Surrogate-model predictions

o-HfO2 [Pca21], nearest-neighbor pair of a F interstitial and La at a Hf site | surrogate HSE06 (remark: shallow levels aren't counted) | ε(+2/+1) measured down from the conduction band edge 5.71 eV